Surrogate-model predictions

Q: What does surrogate r2SCAN+rVV10 give for MoP(101̄0) grown on CuAlTe₂(110) (remark: this method failed a lab check: work of separation)?
A: The interfacial work of separation is 0.84 J/m^2.

Q: What does surrogate r2SCAN+rVV10 give for Ta₅Si₃(110) grown on CaGeN₂(110) (remark: this method failed a lab check: work of separation)?
A: The interfacial work of separation is 2.95 J/m^2.

Task: estimate the surrogate r2SCAN+rVV10 result for Fm-3m Co2MnSi(110) on Pnma CaSnO3(010) (remark: this method failed a lab check: work of separation).
Answer: interfacial work of separation 1.96 J/m^2

Task: estimate the surrogate r2SCAN+rVV10 result for KGa₃(112) grown on tetragonal BaTiO₃(100).
Answer: interfacial work of separation 0.97 J/m^2

Task: estimate the surrogate r2SCAN+rVV10 result for InP(110) grown on Ba₂CaWO₆(101).
Answer: interfacial work of separation 0.81 J/m^2

Q: What does surrogate r2SCAN+rVV10 give for Ga₂Te₅(100) grown on Ag₂BaSnS₄(010)?
A: The interfacial work of separation is 0.62 J/m^2.

Task: estimate the surrogate r2SCAN+rVV10 result for Fm-3m Pt(111) on P21/c MoO2(010).
Answer: interfacial work of separation 1.95 J/m^2

Task: estimate the surrogate r2SCAN+rVV10 result for Fm-3m K2Se(110) on Pbca ZnAs(010).
Answer: interfacial work of separation 0.84 J/m^2

Task: estimate the surrogate r2SCAN+rVV10 result for In(101)/ZnAl₂O₄(001) (remark: this method failed a lab check: a work of adhesion's change between two substrates).
Answer: interfacial work of separation 0.49 J/m^2

Task: estimate the surrogate r2SCAN+rVV10 result for TiSe(101̄0) grown on V₂C(111).
Answer: interfacial work of separation 3.18 J/m^2

Task: estimate the surrogate r2SCAN+rVV10 result for P4/mmm TaRu(111) on Fm-3m Ac(110).
Answer: interfacial work of separation 3.49 J/m^2

Q: What does surrogate r2SCAN+rVV10 give for V₃Ge(100) grown on Ca₃SnO(100) (remark: this method failed a lab check: work of separation)?
A: The interfacial work of separation is 1.57 J/m^2.

Q: What does surrogate r2SCAN+rVV10 give for Cu(110) grown on Ca₂Ge(011) (remark: this method failed a lab check: work of separation)?
A: The interfacial work of separation is 2.08 J/m^2.

Q: What does surrogate r2SCAN+rVV10 give for Cs(100) grown on ZrB₂(101̄1)?
A: The interfacial work of separation is 0.83 J/m^2.

Q: What does surrogate r2SCAN+rVV10 give for ThOS(001) grown on Sr₂Nb₂O₇(010)?
A: The interfacial work of separation is 0.7 J/m^2.

Task: estimate the surrogate r2SCAN+rVV10 result for Ba₃SnO(111) grown on GeSe(100) (remark: this method failed a lab check: work of separation).
Answer: interfacial work of separation 1.21 J/m^2

Q: What does surrogate r2SCAN+rVV10 give for P63/mmc Ru(10-11) on R-3m PdCoO2(01-12)?
A: The interfacial work of separation is 3.25 J/m^2.

Task: estimate the surrogate r2SCAN+rVV10 result for TaSe₃(001) grown on SmRh(100).
Answer: interfacial work of separation 2.35 J/m^2

Q: What does surrogate r2SCAN+rVV10 give for ZnSiAs₂(101) grown on AlInAs₂(001) [zincblende (100)]?
A: The interfacial work of separation is 0.85 J/m^2.

Task: estimate the surrogate r2SCAN+rVV10 result for RbTbSe₂(0001) grown on Ba₂ZrS₄(001).
Answer: interfacial work of separation 0.28 J/m^2

Task: estimate the surrogate r2SCAN+rVV10 result for fcc Co(110) grown on hexagonal C(0001).
Answer: interfacial work of separation 0.7 J/m^2

Q: What does surrogate r2SCAN+rVV10 give for ZrIr₃(110) grown on ScB₂(101̄1)?
A: The interfacial work of separation is 4.62 J/m^2.

Q: What does surrogate r2SCAN+rVV10 give for Mg(0001)/La₂SiO₅(100) (remark: this method failed a lab check: a work of adhesion's change between two substrates)?
A: The interfacial work of separation is 0.86 J/m^2.

Q: What does surrogate r2SCAN+rVV10 give for NbAu₂(101̄0) grown on W₅Si₃(101)?
A: The interfacial work of separation is 5.22 J/m^2.

Task: estimate the surrogate r2SCAN+rVV10 result for Ni(001)/WB(110) (remark: this method has passed no lab check, and failed one on pairs that react).
Answer: interfacial work of separation 4.32 J/m^2

Task: estimate the surrogate r2SCAN+rVV10 result for RuIn₃(101) grown on BeSe(110).
Answer: interfacial work of separation 0.83 J/m^2

Task: estimate the surrogate r2SCAN+rVV10 result for ZrTe(101̄0) grown on ZnSe(100) (remark: this method failed a lab check: work of separation).
Answer: interfacial work of separation 0.32 J/m^2

Q: What does surrogate r2SCAN+rVV10 give for Ta₄AlC₃(0001) grown on InSe(0001) [P6̄m2] (remark: this method failed a lab check: work of separation)?
A: The interfacial work of separation is 1.53 J/m^2.

Q: What does surrogate r2SCAN+rVV10 give for Fm-3m ScSe(100) on Fm-3m LiI(110) (remark: this method failed a lab check: work of separation)?
A: The interfacial work of separation is 0.26 J/m^2.

Task: estimate the surrogate r2SCAN+rVV10 result for KMgF₃(100) grown on IrP₃(100).
Answer: interfacial work of separation 0.31 J/m^2

Task: estimate the surrogate r2SCAN+rVV10 result for Cmc21 Cs2Se3(110) on R-3m Ba2NF(01-12).
Answer: interfacial work of separation 0.46 J/m^2

Q: What does surrogate r2SCAN+rVV10 give for Pnma Ru2Si(001) on R-3c CaCO3(10-14) (remark: this method failed a lab check: work of separation)?
A: The interfacial work of separation is 0.85 J/m^2.